ML-r²SCAN+U gives NbP3O9 (space group P2_12_12_1) a formation energy of -2.44 eV per atom.